Calculated results with some random noise added

Crystal; Case; Functional; Binding energy (positive if they attract) (Al_Hf(-1) + v_O(+2) → Al_Hf–v_O(+1)) [eV]
baddeleyite-type hafnia; (Al_Hf–V_O) defect complex; approximate HSE06 hybrid DFT; 1.35